Rough figures, taken from calculations and perturbed at random.

Our approximate DFT-HSE06 estimate of the transition level ε(0/+) measured from the VBM for the complex formed by lithium substituting for aluminum and oxygen substituting for nitrogen (Li_Al–O_N) in w-AlN is about 0.6 eV.
The transition level ε(0/+) measured from the VBM for the complex formed by carbon substituting for oxygen and the potassium interstitial (C_O–K_i) in low quartz (SiO2), according to approximate DFT-HSE06, is about 3.69 eV.
If approximate DFT-HSE06 is used for Al on Hf's site next to Ti on Hf's site in monoclinic HfO2 (P21/c), the resulting transition level ε(2-/-) measured from the VBM is about 4.2 eV.
Density functional theory with approximate PBE0 puts the transition level ε(0/2+) measured from the VBM for the complex formed by lanthanum substituting for aluminum and a vacant aluminum site (La_Al–Va_Al) in corundum (Al2O3) (remark: La_Al–v_Al(+2) can rearrange into a lower defect; the host may rearrange around La_Al–v_Al(+2); La_Al–v_Al(0) can rearrange into a lower defect; the host may rearrange around La_Al–v_Al(0); La_Al–v_Al can rearrange into a lower defect) at 0.5 eV.
Checked the approximate DFT-HSE06 transition level ε(0/+) measured from the VBM for the complex formed by lutetium substituting for hafnium and a vacant oxygen site (Lu_Hf–Va_O) in m-HfO2 and got 3.77 eV.
The transition level ε(-/0) measured from the VBM that approximate DFT-r2SCAN assigns to the complex formed by aluminum substituting for silicon and a vacant nitrogen site (Al_Si–Va_N) in sinoite (Si2N2O) (remark: Al_Si–v_N can rearrange into a lower defect) is about 3.23 eV.
In the approximate PBE0 description of Ga on Si's site next to Ge on Si's site in α-quartz SiO2 (P3221), the transition level ε(0/+) measured from the VBM is 0.94 eV.
The approximate DFT-r2SCAN result for the transition level ε(0/+) measured from the VBM of the complex formed by a native carbon interstitial and a native carbon interstitial (C_i–C_i) in 4H-SiC (P63mc, no. 186) is 0.68 eV.
With exchange and correlation described by approximate PBE0, the transition level ε(2-/0) measured from the VBM for Sn on Ga's site next to a vacancy of Ga in β-Ga2O3 (C2/m) (remark: Sn_Ga–v_Ga can rearrange into a lower defect) is 1.80 eV.
If you need the transition level ε(4-/2-) measured from the VBM for Ca on Zr's site next to Ca on Zr's site in monoclinic ZrO2 (P21/c) (remark: the host may rearrange around Ca_Zr–Ca_Zr(-2)), approximate DFT-r2SCAN gives about 1.0 eV.
The entry for the complex formed by nitrogen substituting for oxygen and nitrogen substituting for oxygen (N_O–N_O) in m-ZrO2 records the approximate DFT-HSE06 transition level ε(2+/3+) measured from the VBM as about 1.77 eV.
We report the approximate PBE0 transition level ε(2-/+) measured from the VBM for the complex formed by zirconium substituting for yttrium and a vacant yttrium site (Zr_Y–Va_Y) in bixbyite Y2O3 (remark: the host may rearrange around Zr_Y–v_Y(+1)) as about 1.72 eV.
The approximate PBE0 result for the transition level ε(4-/2-) measured from the VBM of Si on Hf's site next to Sr on Hf's site in monoclinic HfO2 (P21/c) (remark: some electrons of Si_Hf–Sr_Hf(-4) may be the host's own) is 6.08 eV.
Approximate DFT-r2SCAN predicts the transition level ε(2-/0) measured from the VBM for the complex formed by the fluorine interstitial and the hydrogen interstitial (F_i–H_i) in monoclinic ZrO2 (remark: F_i–H_i can rearrange into a lower defect) to be about 3.71 eV.
The short answer is that the approximate PBE0 transition level ε(2-/0) measured from the VBM for the complex formed by gallium substituting for silicon and the sodium interstitial (Ga_Si–Na_i) in quartz (SiO2) (P3221, no. 154) (remark: the host may rearrange around Ga_Si–Na_i(-2); Ga_Si–Na_i(-2) may not be converged; some electrons of Ga_Si–Na_i(-2) may be the host's own) is 8.07 eV.
Approximate DFT-HSE06 puts the transition level ε(0/+) measured from the VBM for Li on Be's site next to Li on Be's site in wurtzite BeO (P63mc) at about -0.2 eV.
Turning to the complex formed by phosphorus substituting for silicon and a vacant germanium site (P_Si–Va_Ge) in zincblende SiGe (an ordered alloy) (remark: P_Si–v_Ge(-1) can rearrange into a lower defect; P_Si–v_Ge(-2) can rearrange into a lower defect), the approximate DFT-HSE06 transition level ε(2-/-) measured from the VBM amounts to 0.54 eV.
In the case of the complex formed by silicon substituting for aluminum and zirconium substituting for aluminum (Si_Al–Zr_Al) in wurtzite AlN (P63mc, no. 186), the transition level ε(0/+) measured from the VBM from approximate PBE0 is 5.2 eV.
